Machine-learning estimates, not calculations

HZO in Pc, No. 7, (Ta_Hf–P_O) defect complex, an ordered alloy
functional: ML-HSE06
binding energy E_b (P_O^+5 + Ta_Hf^+1 ⇌ (P_O–Ta_Hf)^+6, positive means attraction): -0.37 eV

monoclinic HfO2 in P21/c, P on O's site next to interstitial Li
functional: estimated HSE06
binding energy E_b (P_O^+3 + Li_i^+1 ⇌ (P_O–Li_i)^+4, positive means attraction): -0.23 eV

zinc blende indium phosphide, interstitial vanadium diffusion, neutral
functional: ML-predicted r2SCAN
migration barrier: 1.03 eV

θ-Al2O3 in C2/m, Mg on Al's site next to Sr on Al's site
functional: ML-predicted HSE06
remark: shallow levels aren't counted
(+2/+1) charge transition level above the VBM: 0.17 eV

zinc-blende SiGe in F-43m, B on Ge's site next to P on Ge's site, an ordered alloy
functional: ML-estimated HSE06
binding energy E_b (B_Ge^-1 + P_Ge^+1 ⇌ (B_Ge–P_Ge)^0, positive means attraction): 0.2 eV

4H-SiC in P63mc, Sc on Si's site next to interstitial H
functional: ML-predicted HSE06
binding energy E_b (Sc_Si^-1 + H_i^-1 ⇌ (Sc_Si–H_i)^-2, positive means attraction): -0.02 eV

sphalerite (ZnS), B on Zn's site next to In on Zn's site
functional: surrogate HSE06
binding energy E_b (neutral defects, positive means attraction): 0.86 eV

rutile germanium dioxide, (Be_i–Cl_O) defect complex
functional: ML-predicted HSE06
binding energy E_b (neutral defects, positive means attraction): -0.14 eV